Estimates for ideal, clean interfaces

Compound & Method & Remark & Work of separation [J/m²] \\
\hline
Pt(111) on BaSO4(100) (baryte structure) & ML-r2SCAN+rVV10 & this method failed a lab check: a work of adhesion's change between two substrates & 0.52 \\
monoclinic TaSb2 (20-1)/tetragonal BaMoO4 (101) interface & ML-r2SCAN+rVV10 & this method failed a lab check: work of separation & 0.34 \\
Pbca PdSe2(001) on P63/mmc InGaO3(11-20) & ML-r2SCAN+rVV10 & - & 0.58 \\
A15 Cr3Si (110)/fcc Pb (111) interface & ML-r2SCAN+rVV10 & - & 2.82 \\
Sr (001) bonded to wurtzite-type AlN (11−20) & ML-r2SCAN+rVV10 & this method failed its lab check & 1.24 \\
orthorhombic Ni2Ge (100)/fluorite-type NiSi2 (110) interface & ML-r2SCAN+rVV10 & - & 2.43 \\
tetragonal WB (001)/tetragonal Y2BiO2 (001) interface & ML-r2SCAN+rVV10 & - & 3.03 \\
hexagonal Zr5Si3 (10-11)/cubic VH2 (110) interface & ML-r2SCAN+rVV10 & - & 3.2 \\
CoAl (110) bonded to ζ-Fe2N-type V2C (110) & ML-r2SCAN+rVV10 & this method has passed no lab check, and failed one on pairs that react & 3.97 \\
Fd-3m ZrW2(110) on P63/mmc Nb4AlC3(0001) & ML-r2SCAN+rVV10 & - & 4.65 \\
orthorhombic PtSi (101)/orthorhombic Zr2Se (100) interface & ML-r2SCAN+rVV10 & - & 2.27 \\
Fm-3m Pb(100) on F-43m BeTe(100) & ML-r2SCAN+rVV10 & this method failed a lab check: work of separation & 0.57 \\
orthorhombic antiperovskite Ba3GeO (010)/tetragonal BaWO4 (112) interface & ML-r2SCAN+rVV10 & - & 0.93 \\
bcc V (100)/cubic Dy2O3 (110) interface & ML-r2SCAN+rVV10 & this method failed a lab check: work of separation & 2.19 \\
pyrite-type PdAs2 (100)/SiC (110) (F-43m) interface & ML-r2SCAN+rVV10 & this method failed a lab check: work of separation & 2.29 \\
cubic PbS (110)/cubic LuNiSb (110) interface & ML-r2SCAN+rVV10 & - & 2.13 \\
Pnma MoGe2(001) on Pnma CaH2(001) & ML-r2SCAN+rVV10 & this method failed a lab check: work of separation & 1.7 \\
fcc Ag (100)/hexagonal Cd (0001) interface & ML-r2SCAN+rVV10 & - & 1.66 \\
I4/mmm SrGa4(112) on Pm-3m TlCl(100) & ML-r2SCAN+rVV10 & this method failed a lab check: work of separation & 0.36 \\
hcp Er (0001)/cubic LuRh2 (100) interface & ML-r2SCAN+rVV10 & - & 3.8 \\
Au(001) on NaF(110) (rock salt structure) & ML-r2SCAN+rVV10 & this method failed a lab check: a work of adhesion's change between two substrates & 0.5 \\
cubic Xe (111)/palmierite-type Ba3V2O8 (0001) interface & ML-r2SCAN+rVV10 & - & 0.17 \\
cubic BaZrO3 (100)/rhombohedral CuAlO2 (01-12) interface & ML-r2SCAN+rVV10 & - & 1.66 \\
C15 MgCu2 (111)/hexagonal TaB2 (10-11) interface & ML-r2SCAN+rVV10 & - & 2.98 \\
cubic LiCl (100)/cubic Mg3NF3 (100) interface & ML-r2SCAN+rVV10 & - & 0.53 \\
MAX-phase Ti2GaN (0001)/cubic TiIr3 (110) interface & ML-r2SCAN+rVV10 & - & 6.33 \\
hexagonal WC (10-10)/cubic La (111) interface & ML-r2SCAN+rVV10 & - & 3.86 \\
Fm-3m Li2Te(111) on Fm-3m NaCl(110) & ML-r2SCAN+rVV10 & - & 0.4 \\
Sr(001) on VSi2(11−21) (C40 structure) & ML-r2SCAN+rVV10 & this method has passed no lab check, and failed one on pairs that react & 1.58 \\
cubic Cs2GeF6 (110)/rhombohedral Ba2BiSbO6 (01-12) interface & ML-r2SCAN+rVV10 & - & 0.47 \\
P212121 Ag2SiO3(010) on P3121 BeF2(10-10) & ML-r2SCAN+rVV10 & - & 1.3 \\
I-42d CuBSe2(101) on Pmmn CrSBr(001) & ML-r2SCAN+rVV10 & - & 0.32 \\